Estimates for ideal, clean interfaces

{"formula": "P42/mnm RuO2(110) on F-43m BeSe(110)", "xc": "ML-estimated r2SCAN+rVV10", "remark": "this method failed a lab check: work of separation", "work per unit area to separate the interface into two free surfaces [J m-2]": 1.23}
{"formula": "TaTe2(20-1)/Ir(110) junction", "xc": "ML-estimated r2SCAN+rVV10", "work per unit area to separate the interface into two free surfaces [J m-2]": 1.82}
{"formula": "P213 ZrOS(110) on P42/mnm SnO2(100)", "xc": "ML-estimated r2SCAN+rVV10", "work per unit area to separate the interface into two free surfaces [J m-2]": 1.28}
{"formula": "Fm-3m Co2MnGe(110) on Pnma LaRhO3(001)", "xc": "ML-estimated r2SCAN+rVV10", "remark": "this method failed a lab check: work of separation", "work per unit area to separate the interface into two free surfaces [J m-2]": 3.05}
{"formula": "ScSb(100)/Ti4O5(100) junction", "xc": "ML-estimated r2SCAN+rVV10", "work per unit area to separate the interface into two free surfaces [J m-2]": 1.54}
{"formula": "VN(100)/Ag2F(10-10) junction", "xc": "ML-estimated r2SCAN+rVV10", "work per unit area to separate the interface into two free surfaces [J m-2]": 1.81}
{"formula": "NbO(100)/BaSb2O6(11-20) junction", "xc": "ML-estimated r2SCAN+rVV10", "remark": "this method failed a lab check: work of separation", "work per unit area to separate the interface into two free surfaces [J m-2]": 3.48}
{"formula": "Fm-3m La(100) on Fm-3m HoS(100)", "xc": "ML-estimated r2SCAN+rVV10", "work per unit area to separate the interface into two free surfaces [J m-2]": 1.56}
{"formula": "Bi2GeO5(100)/HfSe3(001) junction", "xc": "ML-estimated r2SCAN+rVV10", "work per unit area to separate the interface into two free surfaces [J m-2]": 0.26}
{"formula": "LaPt2(110)/Ir2Si(001) junction", "xc": "ML-estimated r2SCAN+rVV10", "work per unit area to separate the interface into two free surfaces [J m-2]": 3.53}
{"formula": "CoAl(100)/MgSe(100) junction", "xc": "ML-estimated r2SCAN+rVV10", "remark": "this method failed a lab check: work of separation", "work per unit area to separate the interface into two free surfaces [J m-2]": 2.54}
{"formula": "KCuO2(010)/Si3Ge(210) [diamond structure (310)] junction", "xc": "ML-estimated r2SCAN+rVV10", "work per unit area to separate the interface into two free surfaces [J m-2]": 1.57}
{"formula": "Y(0001) bonded to rutile-structured GeO2(110)", "xc": "ML-estimated r2SCAN+rVV10", "remark": "this method failed a lab check: a work of adhesion's change between two substrates", "reversible work per unit area to separate the interface into two free surfaces [J m-2]": 4.61}
{"formula": "InGaO3(11-20)/orthorhombic BiVO4(010) junction", "xc": "ML-estimated r2SCAN+rVV10", "work per unit area to separate the interface into two free surfaces [J m-2]": 0.68}
{"formula": "Sr4As2O(101)/AlPO4(0001) junction", "xc": "ML-estimated r2SCAN+rVV10", "work per unit area to separate the interface into two free surfaces [J m-2]": 1.93}
{"formula": "Ni2In3(01-11)/PaIr3(100) junction", "xc": "ML-estimated r2SCAN+rVV10", "work per unit area to separate the interface into two free surfaces [J m-2]": 3.22}